PdSr2Cl6 in Cmce, no. 64, at a temperature of 300 K by ML-r2SCAN → monoisotopic lattice thermal conductivity 1.15 W/(m·K)
Cs5SiBiAs2 in P2/c, no. 13 by ML-r2SCAN → lattice contribution to the thermal conductivity at 300 K (directional average, single isotope per element, r2SCAN + BTE) 0.257 W/(m·K)
NpGd2N4 in Pbam, no. 55, temperature: 300 by ML-r2SCAN → lattice contribution to the thermal conductivity at 300 K (directional average, single isotope per element, r2SCAN + BTE) 10.9 W/(m·K)
CsGd2CuSe4 in Pm, at 300 K by ML-r2SCAN+rVV10 → monoisotopic lattice thermal conductivity 1.70 W/(m·K)
AuInO3 in R-3, at 300 K by ML-r2SCAN+U → monoisotopic lattice thermal conductivity 11.1 W/(m·K)
Ta2Mg2O7 in C2, no. 5, at a temperature of 300 K by ML-r2SCAN → monoisotopic lattice thermal conductivity 4.3 W/(m·K)
K2H2S in I4/mmm, no. 139, at a temperature of 300 K by ML-r2SCAN → monoisotopic lattice thermal conductivity 2.06 W/(m·K)
VGd2O5 in P2_1/c, no. 14, at a temperature of 300 K by ML-r2SCAN+U → monoisotopic lattice thermal conductivity 2.43 W/(m·K)